Rough figures, taken from calculations and perturbed at random.

Estimated binding energy (positive if they attract) (Ti_Al(+1) + Zn_Al(-1) → Ti_Al–Zn_Al(0)) for a complex of a Ti substitutional on Al and a Zn substitutional on Al in wurtzite aluminium nitride (approximate PBE0): about 0.62 eV.
Here the binding energy (positive if they attract) (Ge_Al(+1) + v_N(0) → Ge_Al–v_N(+1)) for a complex of a Ge substitutional on Al and a N vacancy in w-aluminium nitride is given by approximate HSE06 as 1.14 eV.
Next is Sr on La's site next to interstitial H in hexagonal La2O3 (P-3m1), where approximate HSE06 puts the binding energy (positive if they attract) (Sr_La(-1) + H_i(+1) → Sr_La–H_i(0)) at 0.38 eV.
Property: binding energy (positive if they attract) (C_N(-1) + Ge_Si(0) → C_N–Ge_Si(-1)); system: a complex of a C substitutional on N and a Ge substitutional on Si in β-trisilicon tetranitride; approximate r2SCAN value: 0.4 eV.
Our approximate r2SCAN estimate of the binding energy (positive if they attract) (C_O(+1) + Si_Hf(0) → C_O–Si_Hf(+1)) for a complex of a C substitutional on O and a Si substitutional on Hf in polar orthorhombic hafnium(IV) oxide (Pca2<sub>1</sub>) is 2.6 eV.
The value we adopt for the approximate HSE06 binding energy (positive if they attract) (Be_B(-1) + v_B(-3) → Be_B–v_B(-4)) of Be on B's site next to a vacancy of B in h-BN (P63/mmc) (remark: Be_B–v_B(-4) may not be converged; Be_B–v_B can rearrange into a lower defect; v_B(-3) may not be converged; v_B can rearrange into a lower defect) is about -1.5 eV.
The value we adopt for the approximate r2SCAN binding energy (positive if they attract) (Sc_Mg(+1) + Ti_Mg(0) → Sc_Mg–Ti_Mg(+1)) of a complex of a Sc substitutional on Mg and a Ti substitutional on Mg in magnesium monoxide (Fm-3m) is 0.11 eV.
